* YSbSe4 in Pnma: ML-r2SCAN meta-GGA electronic dielectric permittivity εel (r2SCAN meta-GGA) 9
* CeAgNSe in C2/c: ML-HSE06 hybrid DFT high-frequency dielectric constant ε∞ 11